Surrogate-model predictions

* ZnTe (F-43m), Mo on Zn's site next to interstitial Ni: surrogate HSE06 hybrid DFT binding energy of the complex (> 0 is attractive) for Mo$_{Zn}$ (q = +1) + Ni$_{i}$ (q = +1) → (Mo$_{Zn}$–Ni$_{i}$) (q = +2) -0.01 eV
* monoclinic HZO (No. 7), complex formed by Mn substituting for Hf and Co at an interstitial site (Mn$_{Hf}$–Co$_{i}$), ordered alloy: ML-predicted HSE06 hybrid DFT binding energy of the complex (> 0 is attractive) for Mn$_{Hf}$ (q = -3) + Co$_{i}$ (q = 0) → (Mn$_{Hf}$–Co$_{i}$) (q = -3) 0.88 eV
* rhombohedral lanthanum aluminate (No. 167), complex formed by Re substituting for Al and Ta substituting for La (Re$_{Al}$–Ta$_{La}$): ML-estimated HSE06 hybrid DFT binding energy of the complex (> 0 is attractive) for Re$_{Al}$ (q = +4) + Ta$_{La}$ (q = +2) → (Re$_{Al}$–Ta$_{La}$) (q = +6) -0.7 eV
* cubic diamond (carbon), complex formed by N on a lattice site and Cl at an interstitial site (N$_{C}$–Cl$_{i}$): surrogate HSE06 hybrid DFT binding energy of the complex (> 0 is attractive) for N$_{C}$ (q = 0) + Cl$_{i}$ (q = -1) → (N$_{C}$–Cl$_{i}$) (q = -1) 2.95 eV
* bixbyite indium oxide (No. 206), complex formed by Ca substituting for In and Fe substituting for In (Ca$_{In}$–Fe$_{In}$): estimated HSE06 hybrid DFT binding energy of the complex (> 0 is attractive) for Ca$_{In}$ (q = -1) + Fe$_{In}$ (q = 0) → (Ca$_{In}$–Fe$_{In}$) (q = -1) 0.11 eV
* baddeleyite (zirconia), complex formed by H at an interstitial site and K at an interstitial site (H$_{i}$–K$_{i}$): ML-HSE06 hybrid DFT binding energy of the complex (> 0 is attractive) for H$_{i}$ (q = +1) + K$_{i}$ (q = +1) → (H$_{i}$–K$_{i}$) (q = +2) -0.02 eV
* beta-silicon nitride (No. 176), complex formed by I substituting for N and Cr at an interstitial site (I$_{N}$–Cr$_{i}$): ML-HSE06 hybrid DFT binding energy of the complex (> 0 is attractive) for Fermi level at the valence band maximum -2.06 eV
* tetragonal SrTiO3 (I4/mcm), Li on Sr's site next to Sr on Ti's site: surrogate HSE06 hybrid DFT binding energy of the complex (> 0 is attractive) for Li$_{Sr}$ (q = -1) + Sr$_{Ti}$ (q = 0) → (Li$_{Sr}$–Sr$_{Ti}$) (q = -1) 0.96 eV
* 4H-silicon carbide, complex formed by Pd substituting for Si and S substituting for C (Pd$_{Si}$–S$_{C}$): estimated HSE06 hybrid DFT binding energy of the complex (> 0 is attractive) for Pd$_{Si}$ (q = -2) + S$_{C}$ (q = +1) → (Pd$_{Si}$–S$_{C}$) (q = -1) 2.23 eV
* θ-alumina (No. 12), complex formed by Y substituting for Al and Ni at an interstitial site (Y$_{Al}$–Ni$_{i}$): ML-HSE06 hybrid DFT binding energy of the complex (> 0 is attractive) for Y$_{Al}$ (q = 0) + Ni$_{i}$ (q = 0) → (Y$_{Al}$–Ni$_{i}$) (q = 0) 0.32 eV
* ferroelectric orthorhombic hafnium oxide, complex formed by Fe substituting for Hf and Sr substituting for Hf (Fe$_{Hf}$–Sr$_{Hf}$): ML-HSE06 hybrid DFT binding energy of the complex (> 0 is attractive) for Fe$_{Hf}$ (q = -2) + Sr$_{Hf}$ (q = -2) → (Fe$_{Hf}$–Sr$_{Hf}$) (q = -4) -0.47 eV
* CuAu-I ordered InGaAs$_2$ (No. 115), complex formed by Hf substituting for In and H at an interstitial site (Hf$_{In}$–H$_{i}$), ordered alloy: ML-HSE06 hybrid DFT binding energy of the complex (> 0 is attractive) for Hf$_{In}$ (q = +1) + H$_{i}$ (q = +1) + 2 e⁻ → (Hf$_{In}$–H$_{i}$) (q = 0) 0.05 eV
* diamond cubic silicon (No. 227), complex formed by Pd on a lattice site and Sn on a lattice site (Pd$_{Si}$–Sn$_{Si}$): surrogate HSE06 hybrid DFT binding energy of the complex (> 0 is attractive) for neutral pair from neutral constituents 0.24 eV
* zinc-blende GaAs (F-43m), Ti on Ga's site next to W on Ga's site: surrogate HSE06 hybrid DFT binding energy of the complex (> 0 is attractive) for Fermi level in the middle of the gap 0.17 eV
* tungstenite (tungsten disulfide) (No. 194), complex formed by Mo substituting for W and Co at an interstitial site (Mo$_{W}$–Co$_{i}$): surrogate HSE06 hybrid DFT binding energy of the complex (> 0 is attractive) for Fermi level in the middle of the gap -0.08 eV
* InGaZnO4 (P2/m), Y on Zn's site next to interstitial O, an ordered alloy: estimated HSE06 hybrid DFT binding energy of the complex (> 0 is attractive) for Y$_{Zn}$ (q = +1) + O$_{i}$ (q = 0) → (Y$_{Zn}$–O$_{i}$) (q = +1) 0.26 eV
* wurtzite GaN (P63mc), Be on Ga's site next to Sb on Ga's site: estimated HSE06 hybrid DFT binding energy of the complex (> 0 is attractive) for Fermi level at the conduction band minimum 1 eV
* alpha-quartz SiO2 (P3221), Sc on Si's site next to Sn on Si's site: estimated HSE06 hybrid DFT binding energy of the complex (> 0 is attractive) for Sc$_{Si}$ (q = -1) + Sn$_{Si}$ (q = 0) → (Sc$_{Si}$–Sn$_{Si}$) (q = -1) -0.12 eV
* w-aluminum nitride, complex formed by As substituting for N and Ca substituting for Al (As$_{N}$–Ca$_{Al}$): ML-estimated HSE06 hybrid DFT binding energy of the complex (> 0 is attractive) for Fermi level at the valence band maximum 2.59 eV
* β-gallium oxide (No. 12), complex formed by Mg substituting for Ga and Co at an interstitial site (Mg$_{Ga}$–Co$_{i}$): ML-estimated HSE06 hybrid DFT binding energy of the complex (> 0 is attractive) for Mg$_{Ga}$ (q = -1) + Co$_{i}$ (q = +1) → (Mg$_{Ga}$–Co$_{i}$) (q = 0) 0.62 eV
* zinc blende boron arsenide, complex formed by F substituting for As and F substituting for As (F$_{As}$–F$_{As}$): ML-HSE06 hybrid DFT binding energy of the complex (> 0 is attractive) for F$_{As}$ (q = 0) + F$_{As}$ (q = +1) → (F$_{As}$–F$_{As}$) (q = +1) 1.5 eV
* wurtzite zinc oxide (No. 186), complex formed by As substituting for O and F substituting for O (As$_{O}$–F$_{O}$): ML-HSE06 hybrid DFT binding energy of the complex (> 0 is attractive) for neutral pair from neutral constituents 1.57 eV
* cuprite (cuprous oxide), complex formed by Ga substituting for O and an O vacancy (Ga$_{O}$–V$_{O}$): ML-estimated HSE06 hybrid DFT binding energy of the complex (> 0 is attractive) for Fermi level at the valence band maximum 0.56 eV
* cubic yttrium oxide, complex formed by Ag substituting for Y and Mg substituting for Y (Ag$_{Y}$–Mg$_{Y}$): ML-predicted HSE06 hybrid DFT binding energy of the complex (> 0 is attractive) for Ag$_{Y}$ (q = -2) + Mg$_{Y}$ (q = -1) → (Ag$_{Y}$–Mg$_{Y}$) (q = -3) -0.31 eV
* hexagonal lanthanum oxide, complex formed by Ge substituting for La and W substituting for La (Ge$_{La}$–W$_{La}$): estimated HSE06 hybrid DFT binding energy of the complex (> 0 is attractive) for neutral pair from neutral constituents 2.18 eV
* cubic indium phosphide (No. 216), complex formed by Mg substituting for In and W substituting for In (Mg$_{In}$–W$_{In}$): ML-predicted HSE06 hybrid DFT binding energy of the complex (> 0 is attractive) for Mg$_{In}$ (q = -1) + W$_{In}$ (q = +3) → (Mg$_{In}$–W$_{In}$) (q = +2) 0.75 eV